Estimates for ideal, clean interfaces

the Ta₂C (0001)/Be (0001) interface was studied in ML-r2SCAN+rVV10 (remark: this method has passed no lab check, and failed one on pairs that react), where its ideal work of separation equals 4.64 J/m2.